Estimates, from a fitted model

# ML-estimated melting temperature [K]; ML-estimated volume per atom [Å³ per atom]; ML-estimated Youngs modulus [GPa]; ML-estimated enthalpy of formation ΔH_f [eV/atom]
Eu2S3 [C2/m] = 1819, 22.6, 81, -2.18
MgPd5Se = 1360, 15.72, 132, -0.44
Br2Eu = 1044, 31.8, 32.5, -2.38
Ga18Mg3Si2 = 546, 18.88, 76, -0.10
Cs4F8Mn = 855, 21.0, 25.3, -2.93
GaZr3 = 1813, 20.8, 137, -0.41
Ho2Te3 = 1831, 32.6, 61, -1.56
Ca5In6Ni12 = 1266, 17.57, 98, -0.30
Ca2Sb3 = 1279, 29.8, 60, -0.82
Hf3La7Pd3Ru3 = 1231, 24.5, 67, -0.55
In0.18Ga0.82N = 2005, 12.10, 242, -0.59
BiCu2K6O13 = 833, 16.33, 41.1, -1.10
Cl6K3La = 939, 32.2, 20.8, -2.43
Cd3Cr4EuSe12Sn = 1321, 24.0, 60, -0.81
Cs2HgS2 = 894, 37.2, 18.8, -1.01
Hf9Mo4Ni = 1853, 19.48, 122, -0.19
NaNdTe3Zn = 1228, 31.0, 36.8, -1.15
BaMn = 975, 34.5, 23.2, 0.06
hexagonal F5Sb [P63/mmc] = 350, 15.18, 31.6, -2.26
Ge2K2Lu2O15Re2 = 1296, 15.06, 71, -2.33
Ag2O12Te4Zn3 = 961, 15.05, 49.3, -1.21
W0.97Nb0.03Si2.06 = 2330, 13.45, 430, -0.32
Gd2.96Nd0.04Ga5O12 = 2034, 11.88, 216, -2.88
NbTe5 = 1052, 30.3, 43.4, -0.28
tetragonal S4SiZn2 [I-42m] = 1441, 20.3, 74, -0.97
GeS4SrZn = 1311, 23.6, 57, -1.22
In6O12SSr = 1725, 13.00, 134, -1.98
PdGeSe3 = 970, 24.1, 34.2, -0.37
PtRhZr = 2019, 16.37, 235, -0.97
O4SbTl = 1405, 12.66, 160, -1.29
F8K2Mg3 = 1318, 13.32, 90, -3.65
Fe2Sb [P63/mmc] = 1205, 15.17, 87, 0.02